Estimated by a model fitted to DFT

{"formula": "VTc(111) grown on TmIn3(111)", "xc": "ML-predicted r²SCAN+rVV10", "work of separation [J/m²]": 3.2}
{"formula": "InGaP2(100) [zincblende (110)] grown on Ca3WO6(10-1)", "xc": "ML-predicted r²SCAN+rVV10", "work of separation [J/m²]": 1.3}
{"formula": "CaSb2O6(10-12) grown on KBr(100)", "xc": "ML-predicted r²SCAN+rVV10", "work of separation [J/m²]": 0.5}
{"formula": "Nb3S4(10-10) grown on V(100)", "xc": "ML-predicted r²SCAN+rVV10", "work of separation [J/m²]": 2.8}
{"formula": "Al(111) grown on BaMg2Sb2(0001)", "xc": "ML-predicted r²SCAN+rVV10", "remark": "this method failed a lab check: work of separation", "work of separation [J/m²]": 0.9}
{"formula": "Pb(111)/NiSi(210) interface", "xc": "ML-predicted r²SCAN+rVV10", "remark": "this method has passed no lab check, and failed one on pairs that react", "work of separation [J/m²]": 1.6}
{"formula": "Ta3B2(110) grown on Hf2S(0001)", "xc": "ML-predicted r²SCAN+rVV10", "work of separation [J/m²]": 5.2}
{"formula": "Pnma SrCaSn(100) on I4/mmm Sr2TiO4(001)", "xc": "ML-predicted r²SCAN+rVV10", "work of separation [J/m²]": 0.7}